Ni(001) coating on LaOBr(001) (matlockite structure)
functional: ML-r2SCAN+rVV10 with HSE06 band edges
electron barrier: 1.42 eV

1L-PdSe2 supported on Al(111)
functional: ML-r2SCAN+rVV10
unrelaxed work of separation: 2.28 J/m²

Sr2Si in #189
functional: ML-r2SCAN+rVV10
bulk modulus: 32.6 GPa

Bi2SiSe4 in #166, Bi_i, in the growth environment that most promotes this defect
functional: ML-r2SCAN with HSE06 band edges
remark: further charges may be stable
formation energy with Fermi level in mid gap: 0.66 eV